Machine-learning estimates, not calculations

iron monostannide (20-21)/titanium(0001) by surrogate r²SCAN+rVV10 => work of separation per unit area 3.55 J m⁻²
Immm LiC(011) on P42/mnm ZnF2(100) by surrogate r²SCAN+rVV10 => work of separation per unit area 0.74 J m⁻²
P6/mmm SrAg5(10-10) on Pnma Cr3C2(001) by surrogate r²SCAN+rVV10 => work of separation per unit area 2.35 J m⁻²
platinum diarsenide (110)/scandium borate (10-11) by surrogate r²SCAN+rVV10 => work of separation per unit area 0.42 J m⁻²
gallium phosphide (110)/indium arsenide (110) by surrogate r²SCAN+rVV10 => work of separation per unit area 0.79 J m⁻²
silver(110)/aluminum(110) by surrogate r²SCAN+rVV10 => work of separation per unit area 2.52 J m⁻²
lithium cobalt oxide (0001)/distrontium germanide (010) by surrogate r²SCAN+rVV10 => work of separation per unit area 1.1 J m⁻²
Cd(0001) on C-ended WC(0001) (tungsten carbide structure) by surrogate r²SCAN+rVV10 (remark: this method has passed no lab check, and failed one on pairs that react) => interface separation energy 2.03 J m⁻²
hexagonal cobalt(10-10)/indium(001) by surrogate r²SCAN+rVV10 => work of separation per unit area 2.33 J m⁻²
Al3Sc(111) on N-ended MoN(11−20) (δ-MoN structure) by surrogate r²SCAN+rVV10 (remark: this method has passed no lab check, and failed one on pairs that react) => interface separation energy 2.5 J m⁻²
silicon(110)/thallium indium disulfide (10-12) by surrogate r²SCAN+rVV10 => work of separation per unit area 1.44 J m⁻²
PrPt2(110)/AlInP2(112) [zincblende (110)] by surrogate r²SCAN+rVV10 (remark: this method failed a lab check: work of separation) => work of separation per unit area 2.16 J m⁻²
LaCuO3(11-20)/niobium gallium carbide (10-10) by surrogate r²SCAN+rVV10 => work of separation per unit area 2.87 J m⁻²
SiC2N4(100)/MgSe2(100) by surrogate r²SCAN+rVV10 => work of separation per unit area 0.79 J m⁻²
LaZn(111)/Ti5Si4(100) by surrogate r²SCAN+rVV10 => work of separation per unit area 2.86 J m⁻²
Pnma Co2Si(001) on I-42d CuBSe2(110) by surrogate r²SCAN+rVV10 (remark: this method failed a lab check: work of separation) => work of separation per unit area 1.95 J m⁻²